# Surrogate-model predictions (not calculations)

crystal & space group & method & Drude plasma frequency [eV] \\
\hline
orthorhombic Lu6Nb2C5 (lutetium niobium carbide) & No. 58 & ML-r²SCAN & 1.8 \\
Ca4Al5Si6 & Cmc21 & ML-r²SCAN & 2.3 \\
orthorhombic MoNi23ZrAsP6 & No. 71 & ML-r²SCAN & 2.2 \\
orthorhombic Lu-Pt-Al compound LuPtAl & No. 62 & ML-r²SCAN & 4.0 \\
tetragonal Co-Ni-Al compound CoNi5Al2 & No. 139 & ML-r²SCAN & 3.7 \\
TaMnAu & Cmcm & ML-r²SCAN & 3.0 \\
Y11Ga9Sn8Rh7 & R-3m & ML-r²SCAN & 2.1 \\
orthorhombic TmPt2Si (thulium platinum silicide) & No. 62 & ML-r²SCAN & 2.9 \\